ML estimates (not first-principles results).

According to ML-r2SCAN shifted to the HSE06 gap, AgYF$_{4}$ (Cmmm) has a predicted onset above band gap of 1.086 eV.

At the ML-r2SCAN shifted to the HSE06 gap level, Li2BaGaAlO2N2 (P2/m) shows a predicted onset above band gap of 0.449 eV.

According to ML-r2SCAN+U shifted to the HSE06 gap, CaFeCo$_{13}$AsO$_{21}$ (P2$_{1}$) has a predicted onset above band gap of 0.150 eV.

According to ML-r2SCAN+U shifted to the HSE06 gap, Li$_{5}$GeMo$_{2}$F$_{16}$ (C2) has a predicted onset above band gap of 0.642 eV.